Properties predicted by machine learning.

We ran ML-DFT-r2SCAN on Ho3TaAlGa2Re2 (space group Fm-3m) and found that its shear modulus G is 59 GPa.
We ran ML-r²SCAN+rVV10 on melt-quenched amorphous ZrMgON (34.4 at.% Zr, 3.4 at.% Mg, 42.3 at.% O and 19.9 at.% N) (remark: a learned potential made the glass) and found that its formation energy is -2.93 eV atom⁻¹.
When Mo3Zn on amorphous HfO2 with 4.5 O/nm² between them is calculated with ML-DFT-r2SCAN (remark: a learned potential made the glass), the unrelaxed W$_{sep}$ is 2.86 J m⁻².
We ran an ML model of a dielectric-dependent hybrid + spin-orbit coupling on the SrSnO$_{3}$–CaSnO$_{3}$ heterointerface on a (001) PrScO$_{3}$ substrate (remark: this method failed a lab check) and found that its band offset CBM(CaSnO$_{3}$) − CBM(SrSnO$_{3}$) is 0.21 eV.
When monoclinic Ca$_{3}$Cu$_{4}$Sn$_{4}$ (space group C2/m, monoclinic) is calculated with ML-DFT-r2SCAN, the intraband plasma frequency is 4.10 eV.
When melt-quenched amorphous niobium phosphorus tungsten indium oxide (P/(Nb+P+W+In) = 0.32, W/(Nb+P+W+In) = 0.19, In/(Nb+P+W+In) = 0.06) is calculated with ML-r²SCAN+rVV10 (remark: a learned potential made the glass), the ρ is 3.97 g/cm^3.
We ran ML-DFT-r2SCAN on trigonal AgScSe$_{2}$ (space group P$\bar{3}$m1, trigonal) and found that its high-frequency dielectric constant ε$_{∞}$ is 10.3.
We ran ML-r²SCAN+rVV10 with HSE06 band edges on a monoclinic Ni$_{5}$Ge$_{3}$(100) contact on cubic KBr(100) (remark: this method failed a lab check) and found that its n-SBH is 2.27 eV.